Task: estimate the ML-r2SCAN meta-GGA result for a GdB₆/InAs (100) Schottky junction.
Answer: interfacial energy per unit area (γ_int) 0.50 J/m^2

Task: estimate the ML-r2SCAN+rVV10 result for 1L-Sb₂Te₃ supported on Sb (0001).
Answer: unrelaxed work of adhesion 0.32 J/m^2

Q: What does ML-r2SCAN meta-GGA give for Si₂Cd₃Pb₃ (#44)?
A: The electron-phonon resistivity at 300 K is 53 micro-ohm cm.

Task: estimate the ML model of a dielectric-dependent hybrid + SOC result for the interface of β-AlₓIn₁₋ₓGaO₃ (x = 0.75) with β-Al₀.₅In₀.₂₅Ga₁.₂₅O₃, strained to β-AlGaO₃ (−201) (remark: this method failed a lab check).
Answer: conduction band step from β-Al₀.₇₅In₀.₂₅GaO₃ to β-Al₀.₅In₀.₂₅Ga₁.₂₅O₃ -0.25 eV

Q: What does ML-HSE06 + SOC give for the interface of In₀.₁₈₇₅Al₀.₅Ga₀.₃₁₂₅P with GaAs, strained to GaAs (001) (remark: this method failed a lab check)?
A: The valence band step from GaAs to In₀.₁₈₇₅Al₀.₅Ga₀.₃₁₂₅P is -0.67 eV.

Task: estimate the ML-r2SCAN+rVV10 result for Mo (110)/B-terminated aluminium diboride-structured NbB₂ (0001) (remark: this method failed a lab check).
Answer: ideal work of separation 5.53 J/m^2

Task: estimate the ML-r2SCAN meta-GGA result for AcBrO (#216) (temperature: 300).
Answer: average lattice thermal conductivity κL at 300 K without isotope scattering (Boltzmann transport equation, r2SCAN) 6.7 W m⁻¹ K⁻¹

Q: What does ML-HSE06 hybrid DFT give for a N antisite on the Ce site in cerium plutonium nitride Ce₃PuN₆ (#2) (remark: further charges may be stable)?
A: The acceptor ionization energy (0/-) is 1.13 eV.

Task: estimate the ML-r2SCAN meta-GGA result for a stack with a mixed oxide of cerium (50%) and tellurium (50%) between amorphous SiO₂ and amorphous HfO₂ (remark: a learned potential made the glass; this method failed a lab check; the HfO2 is largely crystalline).
Answer: threshold voltage shift -0.630 V

Task: estimate the ML-r2SCAN+rVV10 result for 1L-MoS₂ supported on Sb (01-12).
Answer: unrelaxed work of adhesion 0.36 J/m^2

Task: estimate the ML-r2SCAN+rVV10 result for Sc (0001)/rock salt-structured MgO (001) (remark: this method failed a lab check).
Answer: ideal work of separation 1.06 J/m^2

Q: What does ML-r2SCAN meta-GGA give for Li₂In₂AgPdAu₂ (#36)?
A: The ΔEf is -0.44 eV per atom.

Q: What does ML-r2SCAN meta-GGA give for crystalline TiAlC2 on amorphous HfO2 with 4.5 O/nm² between them (remark: a learned potential made the glass; this method failed a lab check)?
A: The WF_eff is 3.80 eV.

Task: estimate the ML-r2SCAN+U result for MnBrF₂ (#14).
Answer: valence-band hole effective mass 1.63 m₀

Q: What does ML-r2SCAN+rVV10 give for the (100) surface of Ga2SiTe5 (C2)?
A: The specific surface energy is 0.38 J/m^2.

Q: What does ML-r2SCAN meta-GGA give for a (310) slab of HfNi₃ intermetallic (#221)?
A: The workfunction is 4.29 eV.

Task: estimate the ML-r2SCAN+rVV10 result for 1L-MoSe₂ supported on Cd (0001).
Answer: unrelaxed work of adhesion 0.47 J/m^2

Q: What does ML-r2SCAN with HSE06 band edges give for Al on Zr's site in Ca2ZrTiSi2O10 (P-1) (remark: further charges may be stable)?
A: The acceptor ionization energy (0/-) is 1.51 eV.

Q: What does ML-r2SCAN+rVV10 give for InAtBrCl₃ (#15)?
A: The ΔEf is -0.89 eV per atom.

Q: What does ML-r2SCAN meta-GGA give for a (130) slab of iridium boride IrB (#63)?
A: The specific surface energy is 1.61 J/m^2.

Task: estimate the ML-DFT (PBEsol) result for the molybdenum gallium silicide Mo₃GaSi₅ (#42).
Answer: ΔEf -0.46 eV per atom

Q: What does ML-r2SCAN+rVV10 with HSE06 band edges give for a film of SiGe (110) (F-43m) on SiS₂ (010) (Ibam)?
A: The valence band step from SiS₂ to SiGe is 2.14 eV.

Q: What does ML-HSE06 hybrid DFT give for Sr₂YAsSe₅ (#36)?
A: The predicted band-gap energy is 1.46 eV.

Q: What does ML-r2SCAN+rVV10 give for amorphous La₀.₇₁Te₀.₁₉Al₀.₁O₁.₅₉ (remark: a learned potential made the glass)?
A: The formation energy relative to the pure elements is -3.14 eV per atom.

Task: estimate the ML-r2SCAN meta-GGA result for an isolated W impurity in bcc Nb.
Answer: enthalpy of dissolution of the solute from its elemental form -0.05 eV

Q: What does ML-r2SCAN meta-GGA give for Ga3Co2Ge5 (Cm)?
A: The predicted band-gap energy is 0.00 eV.

Task: estimate the ML-r2SCAN+rVV10 result for the VNi₂Se₃ bilayer (remark: this method failed a lab check).
Answer: W_sep 0.355 J/m^2

Task: estimate the ML-r2SCAN meta-GGA result for the (111) surface of Lu2ZnSe4 (C2/m).
Answer: specific surface energy 0.46 J/m^2

Task: estimate the ML-r2SCAN+rVV10 result for amorphous Ga57Ba26B17 oxide (remark: a learned potential made the glass).
Answer: dens. 4.73 g/cm^3

Task: estimate the ML-r2SCAN+rVV10 result for Ag2BiF5 (C2/c).
Answer: average electron effective mass 1.23 m₀

Q: What does ML-HSE06 + SOC give for the interface of InP with Al₀.₀₆₂₅Ga₀.₉₃₇₅As₀.₆₈₇₅P₀.₁₂₅Sb₀.₁₈₇₅, strained to Si₀.₂₁₈₇₅Ge₀.₇₈₁₂₅ (001) (remark: this method failed a lab check)?
A: The conduction band step from InP to Al₀.₀₆₂₅Ga₀.₉₃₇₅As₀.₆₈₇₅P₀.₁₂₅Sb₀.₁₈₇₅ is 0.26 eV.

Task: estimate the ML-r2SCAN and r2SCAN+rVV10 result for ordered Mg₀.₅Cd₀.₅Se (#156).
Answer: static relative permittivity 8.1